These calculated values have been blurred a little, so none is exact

sapphire (Al2O3), C_{O}-La_{Al} associate | approximate HSE06 hybrid DFT (remark: the host may rearrange around C_O–La_Al(+2)) | E_bind for (C_{O}–La_{Al})⁺² from C_{O}⁺² + La_{Al}⁰ (positive = bound) 2.77 eV
4H-SiC in P63mc, F on C's site next to P on C's site | approximate HSE06 hybrid DFT (remark: F_C–P_C(+4) may not be converged) | E_bind for (F_{C}–P_{C})⁺⁴ from F_{C}⁺³ + P_{C}⁺¹ (positive = bound) -1.13 eV